At the ML-r2SCAN+rVV10 level, CaSb2Sr2 [Ibam, no. 72] shows a G-modulus of 16.8 GPa.

According to ML-r2SCAN+rVV10, Cs2HgSiTe4 [C2, no. 5] has a G-modulus of 6.0 GPa.

According to ML-r2SCAN+U, AcBe2Mn2O10Pa [P21/c, no. 14] has a G-modulus of 87 GPa.

According to ML-DFT-r2SCAN, DyMn2Sn3 [P4/mmm, no. 123] has a G-modulus of 34.5 GPa.